Estimates, from a fitted model

ML-estimated θ_D [K]:
Li2Ir3C = 280
Al6Se5Pd = 280
BSrNiO4 = 430
InRuVGa = 320
Mn2Ir = 370
La3Ni1.4175Pt0.4725Sn7 = 240
AsSZr = 390
EuSbMn = 220
Pd0.35Rh0.65 = 420
ZrI2In = 160
ScPPd (P-62m, No. 189) = 380
Pt2Au = 220
Sc6Ga16Os7 = 300
VInNi2 = 260
Ba5Ga4Bi5 (P4nc, No. 104) = 150
Pb0.985Sr0.0004Ba0.0066VO2.91 = 300